## RuNb<sub>2</sub>O<sub>6</sub> (#136)
ML-DFT-r2SCAN results
remark: without LO-TO splitting
highest phonon wavenumber at q = 0 (without LO–TO splitting): 798 cm⁻¹

## Rb<sub>4</sub>Na<sub>6</sub>S<sub>5</sub> (#157)
ML-r²SCAN+rVV10 results
remark: without LO-TO splitting
highest phonon wavenumber at q = 0 (without LO–TO splitting): 268 cm⁻¹

## Ba2CaAlGaSb4 (P1)
ML-r²SCAN+rVV10 results
remark: without LO-TO splitting
highest phonon wavenumber at q = 0 (without LO–TO splitting): 299 cm⁻¹

## TlBi<sub>3</sub> (#221)
ML-r²SCAN+rVV10 results
remark: without LO-TO splitting
highest phonon wavenumber at q = 0 (without LO–TO splitting): 105 cm⁻¹

## Hf2SnSi (P63/mmc)
ML-DFT-r2SCAN results
remark: without LO-TO splitting
highest phonon wavenumber at q = 0 (without LO–TO splitting): 365 cm⁻¹

## CaLaNiTaO<sub>6</sub> (#4)
ML-r²SCAN+U results
remark: without LO-TO splitting
highest phonon wavenumber at q = 0 (without LO–TO splitting): 797 cm⁻¹

## lead metastannate (PbSnO<sub>3</sub>) (#46)
ML-DFT-r2SCAN results
remark: without LO-TO splitting
highest phonon wavenumber at q = 0 (without LO–TO splitting): 701 cm⁻¹

## AlZn<sub>2</sub>Si<sub>2</sub>Ag<sub>5</sub>S<sub>10</sub> (#82)
ML-r²SCANh results
remark: without LO-TO splitting
highest phonon wavenumber at q = 0 (without LO–TO splitting): 530 cm⁻¹

## Mg<sub>2</sub>Hf<sub>7</sub>O<sub>16</sub> (#148)
ML-DFT-r2SCAN results
remark: without LO-TO splitting
highest phonon wavenumber at q = 0 (without LO–TO splitting): 781 cm⁻¹

## Cu<sub>5</sub>(HF<sub>2</sub>)<sub>2</sub>F<sub>8</sub> (#12)
ML-DFT-r2SCAN results
remark: without LO-TO splitting
highest phonon wavenumber at q = 0 (without LO–TO splitting): 2543 cm⁻¹

## LaAgGeSe<sub>3</sub> (#11)
ML-r²SCAN+rVV10 results
remark: without LO-TO splitting
highest phonon wavenumber at q = 0 (without LO–TO splitting): 188 cm⁻¹

## Cd<sub>3</sub>BN<sub>3</sub> (#194)
ML-DFT-r2SCAN results
remark: without LO-TO splitting
highest phonon wavenumber at q = 0 (without LO–TO splitting): 1780 cm⁻¹

## Sr<sub>2</sub>Mg<sub>4</sub>Ru<sub>3</sub>O<sub>12</sub> (#176)
ML-DFT-r2SCAN results
remark: without LO-TO splitting
highest phonon wavenumber at q = 0 (without LO–TO splitting): 730 cm⁻¹

## CoNi3Ge4Ir3 (R-3m)
ML-DFT-r2SCAN results
remark: without LO-TO splitting
highest phonon wavenumber at q = 0 (without LO–TO splitting): 281 cm⁻¹

## Rb6NiSi2O8 (P-1)
ML-r²SCAN+U results
remark: without LO-TO splitting
highest phonon wavenumber at q = 0 (without LO–TO splitting): 949 cm⁻¹

## In<sub>8</sub>Sb<sub>2</sub>Se<sub>9</sub> (#143)
ML-r²SCAN+rVV10 results
remark: without LO-TO splitting
highest phonon wavenumber at q = 0 (without LO–TO splitting): 234 cm⁻¹